Estimated by a model fitted to DFT

Compound  Theory  Remark  Result
film of LaLuO3(100) [Pnma] on CaSnO3(010) [Pnma]  surrogate r2SCAN+rVV10  -  work per unit area to separate the interface into two free surfaces 1.65 J/m²
La(111) on Li3PO4(010) (lithiophosphate structure)  surrogate r2SCAN+rVV10  this method failed a lab check: a work of adhesion's change between two substrates  reversible work per unit area to separate the interface into two free surfaces 0.77 J/m²
film of ZnS(110) [F-43m] on YAlO3(100) [Pnma]  surrogate r2SCAN+rVV10  -  work per unit area to separate the interface into two free surfaces 1.44 J/m²
film of TiC(100) [Fm-3m] on ZnSnSb2(100) [I-42d]  surrogate r2SCAN+rVV10  this method failed a lab check: work of separation  work per unit area to separate the interface into two free surfaces 0.99 J/m²
P-6m2 NbN(10-10) on P6/mmm NbAu2(11-20)  surrogate r2SCAN+rVV10  -  work per unit area to separate the interface into two free surfaces 2.37 J/m²
film of MoO2(10-1) [P2_1/c] on RbLuS2(10-14) [R-3m]  surrogate r2SCAN+rVV10  this method failed a lab check: work of separation  work per unit area to separate the interface into two free surfaces 0.57 J/m²
film of PtSe2(0001) [P-3m1] on BaPdS2(110) [Cmcm]  surrogate r2SCAN+rVV10  this method failed a lab check: work of separation  work per unit area to separate the interface into two free surfaces 0.43 J/m²
I4/mmm In(110) on Pm-3m ScAl3(110)  surrogate r2SCAN+rVV10  -  work per unit area to separate the interface into two free surfaces 1.84 J/m²